# Surrogate-model predictions for possibly hypothetical materials

At the ML-DFT-r2SCAN level, largely disordered Ru3Sc in contact with Al2O3, interfacial oxygen 2 nm⁻² (remark: a learned potential made the glass) shows an ideal work of separation with unrelaxed surfaces of 3.47 J m⁻².